Formula; Space group; Method; Result
Ce2SiS5; P21/c; ML-r2SCAN+rVV10; Debye temperature θD 303 K
B3 Y4; C2/m; ML-r2SCAN meta-GGA; bulk modulus under hydrostatic loading 63 GPa